# Output of a DFT surrogate for real and hypothetical materials (not first-principles results)

Crystal  Functional  Remark  Ideal work of separation [J/m^2]
ZrNi3 (0001) [P6_3/mmc] on a ZrSe2 (0001) [P-3m1] substrate  ML-r²SCAN+rVV10  this method failed a lab check  1.47
NbN (10-10) [P-6m2] on a B2O3 (01-11) [P3_121] substrate  ML-r²SCAN+rVV10  this method failed a lab check  0.48
P6/mmm AlB2(0001) on P4mm PbTiO3(100)  ML-r²SCAN+rVV10  this method failed a lab check  1.38
Co2MnAl (100) [Fm-3m] on a Ta (110) [Im-3m] substrate  ML-r²SCAN+rVV10  this method failed a lab check  5.38
R3m BaTiO3(11-20) on Cmc21 BaZnF4(010)  ML-r²SCAN+rVV10  this method failed a lab check  0.90
Lu (10-11) [P6_3/mmc] on a Rb2O (100) [Fm-3m] substrate, fit 4  ML-r²SCAN+rVV10  this method failed a lab check  0.29
K2O (110) [Fm-3m] on a CaGeN2 (110) [I-42d] substrate  ML-r²SCAN+rVV10  this method failed a lab check  1.39
CaCN2 (11-20) [R-3m] on an InGaAs2 (112) [P-4m2] [zincblende (110)] substrate  ML-r²SCAN+rVV10  this method failed a lab check  0.77
Ti3Al (0001) [P6_3/mmc] on an AlN (11-20) [P6_3mc] substrate  ML-r²SCAN+rVV10  this method failed a lab check  2.84
CrB (010) [Cmcm] on a Si (100) [Fd-3m] substrate  ML-r²SCAN+rVV10  this method failed a lab check  3.97
TiAl3 (112) [I4/mmm] on a K2Te (110) [Fm-3m] substrate  ML-r²SCAN+rVV10  this method failed a lab check  0.64
SrSnO3 (001) [Pnma] on a ZrO2 (101) [I4_1/amd] substrate  ML-r²SCAN+rVV10  this method failed a lab check  1.98